Predictions of a model fitted to DFT for known or invented materials (not calculations).

[ML-r²SCAN] UO3 (space group P21/c), (011) surface: E_vac − E_VBM = 7.56 eV